{"compound": "Ga1 La1 O3", "space_group": "Pnma, #62", "system": "migration of the La vacancy, ion charge: 3, path: the easiest", "method": "ML-HSE06 on a learned potential's paths", "Em [eV]": 3.52}
{"compound": "Li6 Mg1 Pb2", "space_group": "P-3m1, #164", "system": "Mg_i migration, path: the easiest", "method": "ML-r2SCAN on a learned potential's paths", "Em [eV]": 0.26}
{"compound": "Ca2 Mg1 O6 Rh1", "space_group": "P21/c, #14", "system": "migration of the Ca vacancy, ion charge: 2, path: the easiest", "method": "ML-HSE06 on a learned potential's paths", "Em [eV]": 1.86}
{"compound": "λ-LaBO3", "system": "migration of the O vacancy, ion charge: -2, path: the easiest", "method": "ML-r2SCAN on a learned potential's paths", "Em [eV]": 0.52}
{"compound": "K1 S4 Sr1 Ta1", "space_group": "P21/m, #11", "system": "migration of the Sr vacancy, ion charge: 2, path: the easiest", "method": "ML-HSE06 on a learned potential's paths", "Em [eV]": 0.92}
{"compound": "Ca2 Nb2 O7", "space_group": "Pna21, #33", "system": "migration of the Ca vacancy, ion charge: 2, path: the easiest", "method": "ML-r2SCAN on a learned potential's paths", "Em [eV]": 1.74}
{"compound": "I5 K2 Nb1 O1 Ru1", "space_group": "Pnma, #62", "system": "migration of the K vacancy, ion charge: 1, path: the easiest", "method": "ML-r2SCAN+rVV10 on a learned potential's paths", "Em [eV]": 0.63}
{"compound": "As1 Be2 Li2 P1", "space_group": "P4/nmm, #129", "system": "Li_i migration, ion charge: 2, path: the easiest", "method": "ML-r2SCAN+rVV10 on a learned potential's paths", "Em [eV]": 0.35}
{"compound": "LiAsSe2", "space_group": "R-3m", "system": "As migration by the interstitial mechanism, charge: 2, path: the easiest", "method": "ML-r2SCAN+rVV10 on a learned potential's paths", "Em [eV]": 0.53}
{"compound": "Cs2 Mo1 O4", "space_group": "I4/mmm, #139", "system": "migration of the O vacancy, ion charge: -2, path: the easiest", "method": "ML-r2SCAN on a learned potential's paths", "Em [eV]": 0.60}
{"compound": "B2 Mg2 Ru5 Zr1", "space_group": "P4/mbm, #127", "system": "migration of the B vacancy, path: the easiest", "method": "ML-r2SCAN on a learned potential's paths", "Em [eV]": 2.50}
{"compound": "Al1 In1 Sb2", "space_group": "P-4m2, #115", "system": "migration of the Al vacancy, ion charge: 3, path: the easiest", "method": "ML-r2SCAN+rVV10 on a learned potential's paths", "Em [eV]": 1.80}
{"compound": "Mn5 Sb4", "space_group": "I4/m, #87", "system": "Mn_i migration, path: the easiest", "method": "ML-r2SCAN on a learned potential's paths", "Em [eV]": 0.54}
{"compound": "K1 Mg4 Se6 Y1", "space_group": "P-3m1, #164", "system": "K_i migration, ion charge: 1, path: the easiest", "method": "ML-r2SCAN+rVV10 on a learned potential's paths", "Em [eV]": 0.48}
{"compound": "Ir4 Se5", "space_group": "I4/m, #87", "system": "Se_i migration, path: the easiest", "method": "ML-r2SCAN on a learned potential's paths", "Em [eV]": 0.55}
{"compound": "Au1 Ga3 Sr1", "space_group": "P4/nmm, #129", "system": "Ga_i migration, path: the easiest", "method": "ML-r2SCAN on a learned potential's paths", "Em [eV]": 0.27}